{"compound": "RbSnSb", "space_group": "#186", "method": "ML-r2SCAN+rVV10 and r2SCAN", "magnitude of dh [pC/N]": 2.9}
{"compound": "SrTi2O5", "space_group": "#5", "method": "ML-r2SCAN", "magnitude of dh [pC/N]": 6.9}
{"compound": "BeIn2GeN4", "space_group": "#121", "method": "ML-r2SCAN", "magnitude of dh [pC/N]": 0.0}
{"compound": "InY3TiSe8", "space_group": "#160", "method": "ML-r2SCAN and PBEsol+U", "magnitude of dh [pC/N]": 2.5}
{"compound": "BaHfGe3O9", "space_group": "#188", "method": "ML-r2SCAN", "magnitude of dh [pC/N]": 0.0}
{"compound": "Ba2CuGe2O7", "space_group": "#5", "method": "ML-r2SCAN and HSE06", "magnitude of dh [pC/N]": 2.2}
{"compound": "AgZn2(BO3)F2", "space_group": "#155", "method": "ML-r2SCAN", "magnitude of dh [pC/N]": 0.1}
{"compound": "IrPCl", "space_group": "#198", "method": "ML-r2SCAN", "magnitude of dh [pC/N]": 0.0}
{"compound": "TiNb2O6", "space_group": "#8", "method": "ML-r2SCAN+U and HSE06", "magnitude of dh [pC/N]": 3.7}
{"compound": "MgNb2SnO6", "space_group": "#146", "method": "ML-r2SCAN+U and HSE06", "magnitude of dh [pC/N]": 11.5}
{"compound": "NaAsSe2", "space_group": "Cc", "method": "ML-r2SCAN", "magnitude of dh [pC/N]": 6.3}
{"compound": "ZnCr4NiGeO5F8", "space_group": "#1", "method": "ML-r2SCAN+U and HSE06", "magnitude of dh [pC/N]": 2.3}